Neural-network predictions for known or invented materials (not simulated directly)

At the ML-r2SCAN meta-GGA level, Zr<sub>57</sub>Al<sub>43</sub> amorphous alloy (remark: a learned potential made the glass) shows a density (d) of 5.2 g/cm^3. According to ML-r2SCAN+rVV10, amorphous 75.8SiO<sub>2</sub>-16.8Al<sub>2</sub>O<sub>3</sub>-7.5Y<sub>2</sub>O<sub>3</sub> (mol%) (remark: a learned potential made the glass) has a density (d) of 2.8 g/cm^3. According to ML-r2SCAN+rVV10, amorphous Hf58La22Ti20 oxide (remark: a learned potential made the glass) has a density (d) of 7.7 g/cm^3. According to ML-r2SCAN+rVV10, amorphous Zr54Ta24Hf17Sr5 oxide (remark: a learned potential made the glass) has a density (d) of 6.8 g/cm^3. At the ML-r2SCAN+rVV10 level, amorphous 54.8ZnO-37.6SnO<sub>2</sub>-7.5Al<sub>2</sub>O<sub>3</sub> (mol%) (remark: a learned potential made the glass) shows a density (d) of 5.8 g/cm^3. According to ML-r2SCAN+rVV10, amorphous 47.2Al<sub>2</sub>O<sub>3</sub>-30.4MgO-12.8B<sub>2</sub>O<sub>3</sub>-9.6TiO<sub>2</sub> (mol%) (remark: a learned potential made the glass) has a density (d) of 3.0 g/cm^3. According to ML-r2SCAN+rVV10, amorphous 66.4Ga<sub>2</sub>O<sub>3</sub>-17.8Al<sub>2</sub>O<sub>3</sub>-13.1SiO<sub>2</sub>-2.8In<sub>2</sub>O<sub>3</sub> (mol%) (remark: a learned potential made the glass) has a density (d) of 4.7 g/cm^3. According to ML-r2SCAN+rVV10, amorphous Ta66Ga34 oxide (remark: a learned potential made the glass) has a density (d) of 6.8 g/cm^3. According to ML-r2SCAN+rVV10, a-Al<sub>0.44</sub>Si<sub>0.33</sub>Ge<sub>0.18</sub>B<sub>0.05</sub>O<sub>1.388</sub>N<sub>0.245</sub> (remark: a learned potential made the glass) has a density (d) of 3.1 g/cm^3. According to ML-r2SCAN+rVV10, amorphous 69ZrO<sub>2</sub>-31WO<sub>3</sub> (mol%) (remark: a learned potential made the glass) has a density (d) of 5.8 g/cm^3. At the ML-r2SCAN+rVV10 level, amorphous 60Ga<sub>2</sub>O<sub>3</sub>·40In<sub>2</sub>O<sub>3</sub> (remark: a learned potential made the glass) shows a density (d) of 6.0 g/cm^3. At the ML-r2SCAN meta-GGA level, amorphous Ni67B20Si13 (remark: a learned potential made the glass) shows a density (d) of 7.7 g/cm^3.